Estimates for ideal, clean interfaces

formula  theory  remark  result
WB(001) (I41/amd)/PtSn2(110) (Fm-3m) stack  ML-r²SCAN+rVV10  -  separation work 2.21 J/m²
interface between NiAl(110) and Pd2Si(0001)  ML-r²SCAN+rVV10  this method has passed no lab check, and failed one on pairs that react  ideal work of separation (W_sep) 2.97 J/m²